Values estimated by a neural network for materials that may not exist (not first-principles results)

orthorhombic InSe2H (space group Pna21)
functional: ML-DFT-r2SCAN
transverse sound velocity: 1.48 km/s

hexagonal Ni2Hf4SbS (space group P-6m2)
functional: ML-DFT-r2SCAN
transverse sound velocity: 2.50 km/s

Ca2HfPd6Pt8Rh3 (space group Pmmm)
functional: ML-DFT-r2SCAN
transverse sound velocity: 2.32 km/s

orthorhombic Pt5Pd4Fe (space group Cmmm)
functional: ML-DFT-r2SCAN
transverse sound velocity: 2.16 km/s

cubic GaRhReZr (space group F-43m)
functional: ML-DFT-r2SCAN
transverse sound velocity: 2.28 km/s

trigonal ZnTa2TeO (space group P3m1)
functional: ML-r2SCAN+rVV10
transverse sound velocity: 1.86 km/s

tetragonal Bi7AsPtO16 (space group P4/mbm)
functional: ML-DFT-r2SCAN
transverse sound velocity: 2.38 km/s

hexagonal In6GdSmC6 (space group P63/mmc)
functional: ML-DFT-r2SCAN
transverse sound velocity: 3.21 km/s